Formula  Symmetry  Method  Remark  Total magnetic moment per atom [μB per atom]
La6Y12GaGe2Te4Se2  P-62m, #189  ML-r2SCAN+rVV10  -  0.00
K2GeSi6O15  Cc  ML-r2SCAN  -  0.00
Er5C2Br9  P21/c, #14  ML-r2SCAN+rVV10  4f moments left out  0.00
Cs7Na6Cr3Mo9O37  P-1, #2  ML-r2SCAN+U  -  0.06
CaCuZnP2  P21  ML-r2SCAN+rVV10  -  0.00
Hf3Ti4Ga4Ag4Bi4  R-3m, #166  ML-r2SCAN  -  0.00
La2Pr4Cd3Ga4Sn8  Cmce, #64  ML-r2SCAN  4f moments left out  0.00
Rb4AgPu3O12  Im-3m, #229  ML-r2SCAN+U  -  0.21
NdSnTe  P4/nmm  ML-r2SCAN+rVV10  4f moments left out  0.00
GeTe2  Ibam  ML-HSE06+D3  -  0.00
Zr5Ti4O5N4  R-3m, #166  ML-r2SCAN  -  0.00
Rh2MoSn  P4/mmm, #123  ML-r2SCAN  -  0.00